ML estimates for materials that may not exist (not first-principles results).

Ca3ZnGaAg3Ge9 in P4/mmm | ML-r2SCAN | interband ε2 (1.25 eV) 30.7
MgZrNiCu in No. 216 | ML-r2SCAN | interband ε2 (1.25 eV) 13.1
MnZn7In2CoAu5 in No. 160 | ML-r2SCAN | interband ε2 (1.25 eV) 33.0
CaYSn6 in P4/mmm | ML-r2SCAN | interband ε2 (1.25 eV) 53.4
SrBaRhNi in No. 216 | ML-r2SCAN | interband ε2 (1.25 eV) 19.6
ScTiSnC in No. 164 | ML-r2SCAN | interband ε2 (1.25 eV) 22.6
Sr2In9GaAg4Pt3 in No. 162 | ML-r2SCAN | interband ε2 (1.25 eV) 30.6
Hf3GeN in No. 63 | ML-r2SCAN | interband ε2 (1.25 eV) 23.7
MgPd2In6 in No. 12 | ML-r2SCAN | interband ε2 (1.25 eV) 45.7
La6Sc3Pd8Rh13W2 in No. 123 | ML-r2SCAN | interband ε2 (1.25 eV) 30.6
SiFeGe in No. 216 | ML-r2SCAN | interband ε2 (1.25 eV) 25.4
Nb3Ni2 in No. 139 | ML-r2SCAN | interband ε2 (1.25 eV) 37.4
CaYGa4 in No. 119 | ML-r2SCAN | interband ε2 (1.25 eV) 13.7
Zn5PdAl6 in No. 71 | ML-r2SCAN | interband ε2 (1.25 eV) 35.8
CaMgMn3Al4Pd in No. 2 | ML-r2SCAN | interband ε2 (1.25 eV) 31.9
Y4As2S3 in Fm-3m | ML-r2SCAN+rVV10 | interband ε2 (1.25 eV) 3.36
AuNiAs in No. 166 | ML-r2SCAN | interband ε2 (1.25 eV) 26.6
Mn4CuNi8Ge in No. 194 | ML-r2SCAN | interband ε2 (1.25 eV) 31.8
Sr2PdZn3Ga4 in No. 115 | ML-r2SCAN | interband ε2 (1.25 eV) 25.2
La2Rh2Al3 in No. 12 | ML-r2SCAN | interband ε2 (1.25 eV) 26.7
AlAgInCu in Pmmm | ML-r2SCAN | interband ε2 (1.25 eV) 40.2
ScZrZnCu in No. 216 | ML-r2SCAN | interband ε2 (1.25 eV) 19.9
Sc3PdZn2Al3 in No. 139 | ML-r2SCAN | interband ε2 (1.25 eV) 29.5
Pt5Ti2 in No. 160 | ML-r2SCAN | interband ε2 (1.25 eV) 37.9